Machine-learning estimates, not calculations

Within ML-r²SCAN, N migration by the vacancy mechanism in SiC (P63mc) (4H, on C's site, paired with a vacancy of C, charge 0) is found to have a migration barrier of 3.74 eV.
Within ML-estimated HSE, interstitial copper diffusion in Se2 W1 (P63/mmc) (bulk 2H, q = +2) is found to have a migration barrier of 0.71 eV.